Properties predicted by machine learning for materials that may not exist

We ran ML-HSE06 on selenium-site fluorine (FSe) in SrSe in Fm-3m (remark: further charges may be stable) and found that its (+/0) defect level above the top of the valence band is 2.97 eV.

We ran ML-r²SCAN with HSE06 band edges on a boron monovacancy (VB) in KTa(BO3)2 in Pa-3 (remark: further charges may be stable) and found that its (+/0) defect level above the top of the valence band is 2.12 eV.

We ran ML-HSE06 on Al on Zn's site in Cu2ZnSnSe4 in I-4 (remark: further charges may be stable) and found that its (+/0) defect level above the top of the valence band is 0.80 eV.

When a silicon-on-cobalt antisite defect (SiCo) in TiMnCoSi in F-43m is calculated with ML-r²SCAN with HSE06 band edges (remark: further charges may be stable), the (+/0) defect level above the top of the valence band is 1.36 eV.

We ran ML-DD-RSH-CAM on arsenic-site aluminum (AlAs) in AuAsO4 in C2/c (remark: further charges may be stable) and found that its (+/0) defect level above the top of the valence band is 1.61 eV.

We ran ML-r²SCAN+rVV10 with HSE06 band edges on Mg on Mn's site in Mn3Ga3S4Se2 in C2 (remark: further charges may be stable) and found that its (+/0) defect level above the top of the valence band is 0.19 eV.

We ran ML-r²SCAN+rVV10 with HSE06 band edges on a native gallium interstitial (Ga(i)) in GaSbSe3 in R3m (remark: further charges may be stable) and found that its (+/0) defect level above the top of the valence band is 0.88 eV.

When a native arsenic interstitial (As(i)) in Na3BAs2 in C2/c is calculated with ML-HSE06 (remark: further charges may be stable), the (+/0) defect level above the top of the valence band is 0.25 eV.

We ran ML-r²SCAN with HSE06 band edges on calcium-site praseodymium (PrCa) in Ca3HfZr2N6 in C2/m (remark: further charges may be stable; 4f levels left out) and found that its (+/0) defect level above the top of the valence band is 1.34 eV.

When a native oxygen interstitial (O(i)) in Pb(SeO3)2 in P21/c is calculated with ML-DD-RSH-CAM (remark: further charges may be stable), the (+/0) defect level above the top of the valence band is 2.25 eV.

We ran ML-r²SCAN+rVV10 with HSE06 band edges on arsenic-site oxygen (OAs) in CdTiAs2 in I-42d (remark: further charges may be stable) and found that its (+/0) defect level above the top of the valence band is 0.79 eV.

We ran ML-HSE06 on calcium-site lanthanum (LaCa) in CaMoO4 in I41/a (remark: further charges may be stable) and found that its (+/0) defect level above the top of the valence band is 4.05 eV.

When indium-site tin (SnIn) in BaIn2O4 in P21/m is calculated with ML-HSE06 (remark: further charges may be stable), the (+/0) defect level above the top of the valence band is 3.75 eV.

We ran ML-HSE06 on oxygen-site chlorine (ClO) in Li8PbO6 in R-3 (remark: further charges may be stable) and found that its (+/0) defect level above the top of the valence band is 3.44 eV.

When tungsten-site vanadium in WO(P2O7) in C2/m is calculated with ML-HSE06 (remark: further charges may be stable), the (+/0) defect level above the top of the valence band is 0.63 eV.

We ran ML-r²SCAN with HSE06 band edges on W on Ta's site in LuTaO4 in C2/c (remark: further charges may be stable) and found that its (+/0) defect level above the top of the valence band is 3.86 eV.